We used a machine-learned model to estimate what the named method would give for every value below; these are not calculations or measurements. Some random noise has been added.

In ML-r2SCAN, the film-substrate work of separation (including relaxation, with the impurity remaining on the surface where it is more stable) associated with O-ended delafossite-type PtCoO2(0001) covered first with 7.3 atoms of N per square nanometre and then with Ni(001) (remark: not checked against measurements) is about 1.8 J/m2.
For reference, the ML-r2SCAN relaxed separation work for Sn(100) on V-ended cubic perovskite-type SrVO3(001) with P at a dose of 1.4e15 cm^-2 between them (remark: not checked against measurements) is 0.62 J/m².
ML-HSE06 | a single Zr interstitial and a single Ti interstitial in adjacent positions in the diamond lattice | binding energy (neutral pair relative to its separate neutral parts, positive if bound) | about 5.8 eV
The binding energy (drop in energy from two distant neutral defects to one neutral pair) that ML-HSE06 assigns to a complex of one C atom in place of a host Ga atom and Nb on the In sublattice at nearest-neighbour separation in InGaAs2 (P-4m2) is 0.6 eV.
Here the relaxed work of separation (impurity left on the energetically preferred surface) for an interface holding S impurities at 6.3e14 cm⁻² between In(101) and rock salt-type ZrC(001) (remark: this method has passed no lab check, and failed one on pairs that react) is given by ML-r2SCAN+rVV10 as 0.56 J/m².
Note that the ML-HSE06 binding energy for an interstitial Hf atom paired with one Pd atom in place of a host Zn atom at nearest-neighbour distance in zinc-blende ZnS (remark: all defects neutral) is about 3.6 eV.
